Task: estimate the ML-r2SCAN meta-GGA result for Mn3Ag in Fm-3m.
Answer: plasma frequency 5.19 eV

Task: estimate the ML-r2SCAN meta-GGA result for a (1 2 0)-oriented surface of ZrSnO4 in P2_12_12.
Answer: surface formation energy 1.51 J/m²

Q: What does ML-r2SCAN meta-GGA give for HfSi2O6 in P4_2/mnm?
A: The ε(0) is 17.7.

Task: estimate the ML-HSE06 hybrid DFT result for Cs4NaYGeCl10 in Fm-3m.
Answer: estimated bandgap 4.87 eV

Task: estimate the ML-r2SCAN meta-GGA result for LaPt2Ga3 in Cmcm.
Answer: plasma frequency 3.74 eV

Q: What does ML-r²SCAN+rVV10 give for I4/m Ti5Te4(110) on P6/mmm BaAg5(10-10) (remark: this method failed a lab check)?
A: The work of interfacial separation is 1.03 J/m².

Task: estimate the ML-HSE06 with spin–orbit coupling result for a SiGe (Ge fraction 0.90625)/InGaAs (In fraction 0.875) heterostructure, strained to Ge (110) (remark: this method failed a lab check).
Answer: valence-band offset (Si0.09375Ge0.90625 minus In0.875Ga0.125As) 0.13 eV

Q: What does ML-HSE06 hybrid DFT give for Pd5Zn6 in Immm?
A: The estimated bandgap is 0.00 eV.

Task: estimate the ML model of a dielectric-dependent hybrid with spin–orbit coupling result for a KTa0.25Nb0.75O3/Ba0.5Sr0.5TiO3 heterostructure, strained to SrTiO3 (001) (remark: this method failed a lab check).
Answer: conduction-band offset (Ba0.5Sr0.5TiO3 minus KTa0.25Nb0.75O3) 0.56 eV

Task: estimate the ML-DFT (PBEsol) result for a (1 1 0)-oriented surface of Al3Si in Fm-3m.
Answer: surface formation energy 0.86 J/m²

Task: estimate the ML-HSE06 with spin–orbit coupling result for an In0.25Al0.6875Ga0.0625N/In0.125Al0.375Ga0.5N heterostructure, strained to InP (0001) (remark: this method failed a lab check).
Answer: conduction-band offset (In0.125Al0.375Ga0.5N minus In0.25Al0.6875Ga0.0625N) -0.05 eV

Q: What does ML-r²SCAN with HSE06's shift give for amorphous Ta50La34Al16 oxide (remark: a learned potential made the glass; this method failed a lab check)?
A: The estimated Tauc optical gap is 5.04 eV.

Task: estimate the ML-r2SCAN meta-GGA result for AuIn2Te in Pmn2_1.
Answer: resistivity ρ at 300 K 46 μΩ·cm

Q: What does ML-r²SCAN with HSE06 band edges give for a substitutional Ni impurity at the Cu site in BaCuSF in P4/nmm (remark: further charges may be stable)?
A: The acceptor level (0/1-) above Ev is 1.91 eV.

Q: What does ML-r2SCAN meta-GGA give for Ca3In2WO9 in P-3m1?
A: The hole eff. mass is 1.96 m_e.

Task: estimate the ML-r²SCAN+rVV10 with HSE06 band edges result for NiAl (110) bonded to Y2SiO5 (001).
Answer: Schottky barrier height for electrons 2.95 eV

Task: estimate the ML-r2SCAN meta-GGA result for (SiO2)0.47(SrO)0.42(TiO2)0.11 glass (remark: a learned potential made the glass).
Answer: ΔEf -3.17 eV per atom

Q: What does ML-r2SCAN meta-GGA give for MgSc2CdO6 in P-1?
A: The ε(0) is 13.9.

Task: estimate the ML-DD-RSH-CAM result for a vacancy on the N sublattice in BeGa2GeN4 in I-42m (remark: further charges may be stable).
Answer: donor level (1+/0) above Ev 3.57 eV

Q: What does ML-r2SCAN meta-GGA give for a (1 0 1)-oriented surface of Zr2W3Si4 in Pnma?
A: The work function Φ is 4.09 eV.

Task: estimate the ML-r²SCAN+rVV10 result for (SnO2)0.86(In2O3)0.075(ZnO)0.065 glass (remark: a learned potential made the glass).
Answer: energy of formation -1.74 eV per atom

Task: estimate the ML model of a dielectric-dependent hybrid with spin–orbit coupling result for a Sr0.5Ca0.5SnO3/Sr0.5Pb0.5ZrO3 heterostructure, strained to Ba0.5Pb0.5SnO3 (001) (remark: this method failed a lab check).
Answer: conduction-band offset (Sr0.5Pb0.5ZrO3 minus Sr0.5Ca0.5SnO3) 1.52 eV

Q: What does ML-r²SCAN+rVV10 give for Rh (111) on hexagonal Co (10-10) (remark: this method failed a lab check)?
A: The work of interfacial separation is 4.80 J/m².

Task: estimate the ML-r2SCAN meta-GGA result for Sc3NiPd in P2_1/m.
Answer: estimated bandgap 0.00 eV